Ba4NpV2O11 (space group P21, #4), v_Ba defect by ML-r2SCAN with HSE06 band edges (remark: further charges may be stable) → E(+1/0) - E_VBM 0.66 eV
a-W0.55Ge0.36Ca0.09Ox by ML-r2SCAN with HSE06's shift (remark: a learned potential made the glass; this method failed a lab check) → predicted optical band gap Eg from the Tauc plot 4.33 eV